# Learned estimates of DFT results for real and hypothetical materials

With ML-DFT-r2SCAN, we obtain for monoclinic GaKCs2P2 (#10) a static dielectric constant κ of 12.

With ML-DFT-r2SCAN, we obtain for Wadsley–Roth Nb9PO25 (#82) a static dielectric constant κ of 52.

Calculations on CsCeSe2 (R-3m) with ML-r2SCAN+rVV10 and HSE06 yield a static dielectric constant κ of 11.

Calculations on monoclinic Ti2CaBaO6 (#4) with ML-DFT-HSE06 yield a static dielectric constant κ of 75.

Calculations on Rb9Zn3Sb3Te2Se (Cmcm) with ML-r2SCAN and HSE06 yield a static dielectric constant κ of 9.

Calculations on SrIrCl6 (R-3) with ML-r2SCAN and HSE06 yield a static dielectric constant κ of 6.4.

Calculations on Tl2GeO3 (Cmc21) with ML-r2SCAN and r2SCAN+rVV10 yield a static dielectric constant κ of 16.

Calculations on monoclinic Ag2In2Al8As2S19 (#5) with ML-r2SCAN and r2SCAN+rVV10 yield a static dielectric constant κ of 11.

With ML-DFT-HSE06, we obtain for TiTa2O7 (Ima2) a static dielectric constant κ of 55.

With ML-r2SCAN+U and HSE06, we obtain for triclinic Rb2Co(H2P2O7)2·2H2O (#2) a static dielectric constant κ of 5.3.

Calculations on orthorhombic Bi2GeO5 (#62) with ML-DFT-r2SCAN yield a static dielectric constant κ of 37.

Calculations on tetragonal chromium niobate (#109) with ML-r2SCAN+U and HSE06 yield a static dielectric constant κ of 50.

With ML-r2SCAN+rVV10, we obtain for Na2Bi2GeSe6 (Cc) a static dielectric constant κ of 25.

Calculations on LiPaO3 (R-3c) with ML-DFT-r2SCAN yield a static dielectric constant κ of 24.

With ML-HSEsol, we obtain for orthorhombic Cu2Ge2O3S (#31) a static dielectric constant κ of 9.

With ML-r2SCAN+U, with PBEsol+U's ε∞, we obtain for triclinic Ni3Cs4O6 (#2) a static dielectric constant κ of 11.

With ML-DFT-r2SCAN, we obtain for rhombohedral ZnHf2La4CaO12 (#160) a static dielectric constant κ of 31.

With ML-r2SCAN+U+rVV10 and HSE06, we obtain for hexagonal scandium bromide (#193) a static dielectric constant κ of 7.

Calculations on YTe2NO8 (C2/c) with ML-DFT-r2SCAN yield a static dielectric constant κ of 12.

With ML-DFT-r2SCAN, we obtain for tetragonal WZnNF5 (#75) a static dielectric constant κ of 7.

With ML-r2SCAN+U, with HSE06's ε∞, we obtain for orthorhombic Mn6SrO11 (#36) a static dielectric constant κ of 18.

With ML-DFT-r2SCAN, we obtain for monoclinic Al6Mg2Hf2PuN11 (#7) a static dielectric constant κ of 13.

Calculations on tetragonal Ag2BaO4 (#88) with ML-DFT-r2SCAN yield a static dielectric constant κ of 12.

With ML-DFT-r2SCAN, we obtain for orthorhombic Cs2SbF5 (#63) a static dielectric constant κ of 7.

With ML-r2SCANh, we obtain for Ca7Pd3O12 (C2/c) a static dielectric constant κ of 14.

Calculations on orthorhombic ZnSrSe2 (#62) with ML-DFT-r2SCAN yield a static dielectric constant κ of 14.

With ML-DFT-r2SCAN, we obtain for triclinic Sr2Na5B12H12IBr6 (#2) a static dielectric constant κ of 7.

With ML-r2SCAN+U and HSE06, we obtain for monoclinic Ba2PuO10P2 (#12) a static dielectric constant κ of 9.

With ML-r2SCAN+rVV10 and HSE06, we obtain for orthorhombic SnZn3O5 (#57) a static dielectric constant κ of 14.

With ML-DFT-r2SCAN, we obtain for orthorhombic Cu2BaGe2O7 (#62) a static dielectric constant κ of 9.

Calculations on rhombohedral InSr3SbO6 (#167) with ML-DFT-r2SCAN yield a static dielectric constant κ of 18.

With ML-DFT-r2SCAN, we obtain for monoclinic bismuth metaphosphate (#14) a static dielectric constant κ of 11.